Estimates from a network trained on simulations for real and hypothetical materials

| compound | symmetry | theory | remark | result |
|---|---|---|---|---|
| a-Ge29As35Te36 | - | ML-HSE06 hybrid DFT | a learned potential made the glass | estimated gap without tail states 1.37 eV |
| amorphous Si65B20Ni15 oxide | - | ML-r2SCAN with HSE06's shift | a learned potential made the glass; this method failed a lab check | estimated Tauc gap 5.81 eV |
| Zn3InCu6Ag3 | Cmmm | ML-r2SCAN meta-GGA | - | shear modulus 31.0 GPa |
| Dy(0001)/BaO(100) junction | - | ML-r2SCAN+rVV10 | this method failed a lab check | work of separation 1.30 J/m² |